Neural-network predictions for possibly hypothetical materials:

The (331) face of Bi2Cs (Fd-3m) was studied in ML-r2SCAN+rVV10, where its γ_surf equals 0.3 J/m².
Within ML-r²SCAN, amorphous Sn34Te32Mg20Ga14 oxide (remark: a learned potential made the glass) is found to have a zero-frequency dielectric constant of 14.
The (01-12) surface of Co3CrSi8 (R-3) was studied in ML-r²SCAN, where its O adsorption energy (r2SCAN) equals -0.8 eV.
Within ML-r²SCAN, the N-terminated diamond(111)/Zr2Ni interface is found to have an interfacial energy γ of 3.1 J/m².